These notes report only estimates from a machine-learned model of what the named methods would give, not calculations or measurements. Some random noise has been added.

Method: ML-HSE; property: binding energy (positive if they attract) (between neutral defects); structure: a defect pair of a substitutional Sb dopant and a substitutional Ga dopant in diamond-cubic Ge (Fd-3m, cubic); value: 1.2 eV.
The table lists the ML-r²SCAN solute segregation energy (energy with the dopant at its preferred interface site less that with it in the semiconductor) for the a-Ga<sub>0.7</sub>La<sub>0.3</sub>O<sub>1.5</sub>/Si(100) interface with the Cl interstitial (remark: an idealized interface; a learned potential made the glass) as about -6.2 eV.
The ML-HSE number for the neutral-state binding energy of a single C adatom adjacent to a vacant W site in monolayer WS<sub>2</sub> is 2.1 eV.
For P substituting for Si at the interface of Lu (hcp) on SiGe(100) (remark: an idealized interface), the interface segregation energy (lowest-energy interface site minus semiconductor bulk site) at the ML-r²SCAN level of theory is -1.80 eV.
For the complex binding energy for neutral pair from neutral constituents (positive if bound) of a complex of Sb incorporated on the Hf sublattice and Ba incorporated on the Zr sublattice in ordered Hf0.5Zr0.5O2 (Pc, ordered mixed crystal), ML-HSE yields 4.8 eV.
If you need the incremental interstitial binding energy for diamond cubic Si (Fd-3m) containing Cl at an interstitial site attached to a complex of one vacancy and three Ga on adjoining lattice sites (remark: all defects neutral), ML-HSE gives 4.72 eV.
In the case of a single Na interstitial in the interfacial region of Rh<sub>2</sub>Ge (Co2Si type)/Si(100) (remark: an idealized interface), the segregation energy (final minus initial energy as the dopant leaves the semiconductor interior for the best interface site) from ML-r²SCAN is about -2.17 eV.
The binding energy of the complex (neutral pair from neutral constituents, isolated defects minus complex) obtained with ML-HSE for N on O's site next to interstitial Ta in anatase TiO2 (I41/amd) is 3.1 eV.
The ML-HSE number for the interstitial detachment energy (cost of moving the added interstitial far from the cluster, all species neutral) of the vanadium interstitial bound to a vacant site bordered by one N in substitutional positions in Ge is 4.6 eV.
With ML-r²SCAN, the segregation energy (negative when the best interface site is more stable than a site inside the semiconductor) for a single Nb interstitial where a-La<sub>0.6</sub>Al<sub>0.4</sub>O<sub>1.5</sub> meets Ge(100) (remark: an idealized interface; a learned potential made the glass) is -5.1 eV.
The ML-r²SCAN result for the relaxed work of separation (cost per unit area of detaching the film, with the impurity on the more favourable face) of the Ir(001)/scheelite-type LiYF<sub>4</sub>(112) interface after the addition of S at 10.7 atoms per nm² (remark: not checked against measurements) is 0.05 J m-2.
In this work, the interstitial trapping energy for C at an interstitial site held at the vacancy-centred P4V cluster in germanium (Ge) (remark: all defects neutral) at the ML-HSE level is 1.8 eV.
This section concerns Ag(001) deposited over H at a dose of 9.2e14 cm^-2 on rutile-type SnO<sub>2</sub>(101) (remark: not checked against measurements), whose work of adhesion (energy per area to part the interface into relaxed surfaces, leaving the impurity where the energy is lower) in ML-r²SCAN is 0.3 J m-2.
Here the interface segregation energy (referenced to the dopant inside the semiconductor, negative if the best interface site attracts it) for an interface between Pd<sub>2</sub>Ge and Ge(111) containing an extra Pt atom between lattice sites (remark: an idealized interface) is given by ML-r²SCAN as -1.70 eV.
In ML-HSE, the binding energy (positive if bound) for neutral pair from neutral constituents associated with Sn on Ge's site next to interstitial Ru in zinc-blende SiGe (F-43m, an ordered alloy) is 0.1 eV.
Entry for Ge substituting for Si at an interface site in the Er<sub>3</sub>Si<sub>5</sub> (AlB2 type with ordered vacancies)/Si(110) stack (remark: an idealized interface): ML-r²SCAN segregation energy (energy change on moving the dopant from inside the semiconductor to its most stable interface site) = -0.49 eV.
In this work, the work of separation after relaxation for the Ni(001)-on-HfO<sub>2</sub>(001) (baddeleyite type) interface carrying S at an areal density of 5.7 nm^-2 (remark: not checked against measurements) at the ML-r²SCAN level is 0.1 J m-2.
ML-HSE puts the pair binding energy for neutral pair from neutral constituents (energy released on pairing) for the complex formed by an interstitial Zr atom and a Br atom occupying an As lattice site in zincblende GaAs (F-43m, No. 216) at 0.5 eV.
